Estimates for ideal, clean interfaces

surrogate r2SCAN+rVV10 gives C2/m Nb2Se(001) on Fm-3m Ag(111) an interface separation energy of 1.26 J m-2.
surrogate r2SCAN+rVV10 predicts that a tetragonal NbTe₄(111)/rhombohedral Al₂O₃(0001) junction (remark: this method failed a lab check: work of separation) has an interface separation energy of 0.45 J m-2.
surrogate r2SCAN+rVV10 predicts that a face-centered cubic Pt(100)/full-Heusler Co₂MnGe(100) junction has an interface separation energy of 5.44 J m-2.
surrogate r2SCAN+rVV10 predicts that Fd-3m YIr2(100) on Pm-3n Nb3Au(111) has an interface separation energy of 4.55 J m-2.